Surrogate-model predictions for known or invented materials (not calculations):

Within ML-r2SCAN+rVV10, the TaN-terminated Ta₂N(11−21) (ε-Fe2N structure)/Pb(111) interface (remark: this method failed a lab check) is found to have an interfacial cleavage energy of 1.92 J/m^2.
Within ML-r2SCAN+rVV10, the MoC(10−11) (tungsten carbide structure)/Cd(0001) interface (remark: this method failed a lab check) is found to have an interfacial cleavage energy of 1.95 J/m^2.
Within ML-r2SCAN+rVV10, the TiN(001) (rock salt structure)/Sb(0001) interface (remark: this method failed a lab check) is found to have an interfacial cleavage energy of 0.75 J/m^2.
Within ML-r2SCAN+rVV10, the SnO₂(101) (rutile structure)/Ag(001) interface (remark: this method failed a lab check) is found to have an interfacial cleavage energy of 1.35 J/m^2.
the IrSi(011) (MnP structure)/CuAu(101) interface was studied in ML-r2SCAN+rVV10 (remark: this method failed a lab check), where its interfacial cleavage energy equals 2.64 J/m^2.
Within ML-r2SCAN+rVV10, the GeO₂(110) (rutile structure)/Pb(111) interface (remark: this method failed a lab check) is found to have an interfacial cleavage energy of 0.82 J/m^2.
the MoSi-terminated Mo₃Si(001) (A15 structure)/CuZn(110) interface was studied in ML-r2SCAN+rVV10 (remark: this method failed a lab check), where its interfacial cleavage energy equals 3.21 J/m^2.
the Al-terminated Nb₂AlC(0001) (211 MAX structure)/Pt₃Sn(111) interface was studied in ML-r2SCAN+rVV10 (remark: this method failed a lab check), where its interfacial cleavage energy equals 3.88 J/m^2.
Within ML-r2SCAN+rVV10, Ti(0001) on MoSi2(001) (molybdenum disilicide structure) (remark: this method failed a lab check) is found to have an interfacial cleavage energy of 4.74 J/m^2.
the CaWO₄(112) (scheelite structure)/Ag(111) interface was studied in ML-r2SCAN+rVV10 (remark: this method failed a lab check), where its interfacial cleavage energy equals 0.52 J/m^2.
Cu3Au(111) on TiSi2(111) (C54 structure) was studied in ML-r2SCAN+rVV10 (remark: this method failed a lab check), where its interfacial cleavage energy equals 2.50 J/m^2.
the LiAlO₂(100) (γ-LiAlO2 structure)/Pb(111) interface was studied in ML-r2SCAN+rVV10 (remark: this method failed a lab check), where its interfacial cleavage energy equals 0.33 J/m^2.